Machine-learning estimates, not calculations

Within estimated HSE06, one Se atom in place of a host O atom as a nearest neighbour of interstitial O in monoclinic ZrO2 (P21/c) (remark: shallow levels aren't counted) is found to have a E_C − ε(+2/0) of 3.23 eV.
A nearest-neighbor pair of a manganese interstitial and barium substituting for hafnium in polar orthorhombic HfO2 (Pca21) was studied in ML-HSE06 (remark: shallow levels aren't counted), where its transition level below conduction band (+3/+2) equals 4.92 eV.